1. triclinic Bi3 Nb1 O7 (space group P1̄): ML-DFT-r2SCAN K0 75 GPa
2. rhombohedral Nb8 O3 Sn3 Ti13 (space group R3̄m): ML-DFT-r2SCAN shear modulus μ 65 GPa
3. monoclinic Cd14 S16 Sn1 (space group Cm): ML-r²SCAN+rVV10 static k value 9.1
4. rhombohedral As1 P1 Zr2 (space group R3m): ML-DFT-r2SCAN intraband plasma energy at the r2SCAN level 1.67 eV
5. Th7PtSe9 (space group Cmmm): ML-DFT-r2SCAN room-temperature resistivity 86 μΩ cm
6. trigonal Br6 In1 Mg1 Rb1 (space group P3̄1c), (101̄0) facet: ML-DFT-r2SCAN ionization energy 7.07 eV
7. monoclinic C₁₈H₁₄ClNO₃ (space group P2₁): ML-r²SCAN+rVV10 effective mass of electrons 8.4 mₑ
8. TeO3 (space group R-3c), Zn on Te's site: ML-r²SCAN with HSE06 band edges (remark: further charges may be stable) ε(0/1-) − Ev 1.29 eV
9. monoclinic Co1 Ge1 Li2 O4 (space group Pc), T = 300 K: ML-r²SCAN+U kL (no isotope scattering) 17.7 W/m-K
10. triclinic Hg1 Mg2 Te4 Zn1 (space group P1), Ag substitutional on Zn (Ag_Zn): ML-r²SCAN+rVV10 with HSE06 band edges (remark: further charges may be stable) ε(1+/0) − Ev 0.15 eV
11. V2Cr14Si7SeO32 (space group P1): ML-DFT-r2SCAN K0 134 GPa
12. triclinic In1 Mn1 Si1 (space group P1̄): ML-DFT-PBEsol room-temperature resistivity 90 μΩ cm